# Machine-learning estimates for known or invented materials

When TaRuRhO6 (P4_2nm) is calculated with ML-DFT-r2SCAN, the hole eff. mass is 4 mₑ.
We ran ML-DFT-r2SCAN on AlLaSrGeO6 (R3) and found that its hole eff. mass is 2.0 mₑ.